Values estimated by a neural network for possibly hypothetical materials (not first-principles results):

ML-HSEsol gives Ag2In2TeS3 [C2] an electronic contribution to the dielectric constant of 6.63.

ML-r2SCAN on a learned potential's paths gives zinc vacancy diffusion in K2Zn3S4 [P2/c] (ion charge: 2, path: the easiest) a diffusion barrier of 1.02 eV.

an ML model of a dielectric-dependent hybrid with spin–orbit coupling gives the β-Al0.25In0.25Ga1.5O3–β-In0.25Ga1.75O3 heterointerface, pseudomorphic on β-AlIn0.25Ga0.75O3(001) (remark: this method failed a lab check) a VBO (β-Al0.25In0.25Ga1.5O3 relative to β-In0.25Ga1.75O3) of 0.01 eV.

ML-r2SCAN+rVV10 with HSE06 band edges gives C2/c Pd5B2(201) on Pmc21 AlGaN2(010) [wurtzite (10-10)] (remark: this method failed a lab check) an n-type barrier height of 2.19 eV.